Properties predicted by machine learning for materials that may not exist (not simulated directly).

When FeZn₃O₄ (space group Fmmm, #69) is calculated with ML-r²SCAN+U, the hole mass is 4.4 m_e.
We ran ML-r²SCAN+rVV10 on Cu9H12C3Br6O4 (space group P21) and found that its hole mass is 7.0 m_e.
When Ru₂Ba₄Na₂O₁₁ (space group Amm2, #38) is calculated with ML-DFT-r2SCAN, the hole mass is 10.9 m_e.
We ran ML-r²SCAN+rVV10, averaged at 300 K on Si₅O₂₅P₆ (space group R-3, #148) and found that its mean hole mass is 4.6 mₑ.
When TlAsCl₆ (space group C2/m, #12) is calculated with ML-r²SCAN+rVV10, the hole mass is 1.71 m_e.
We ran ML-r²SCAN+rVV10 on HfMgLi₂S₄ (space group C2/m, #12) and found that its hole mass is 0.88 m_e.
We ran ML-r²SCAN+rVV10 on C₄H₄ON₂Ti (space group P-1, #2) and found that its hole mass is 4.4 m_e.
We ran ML-DFT-r2SCAN on Ag₄Tl₄ZrHf₃S₁₂ (space group P1, #1) and found that its hole mass is 0.99 m_e.